compound & symmetry & system & theory & surface energy [J/m2] \\
\hline
La8MgHf4O20 & Pm & (001) surface & ML-r²SCAN & 1.0 \\